# Approximate values from a learned model for possibly hypothetical materials

- RuAl(110) in contact with fluorite-structured NiSi2(111): ML-r2SCAN+rVV10 (remark: this method failed a lab check) separation work 3.46 J/m2
- Pt(111) in contact with rock salt-structured MgO(001): ML-r2SCAN+rVV10 (remark: this method failed a lab check) separation work 0.99 J/m2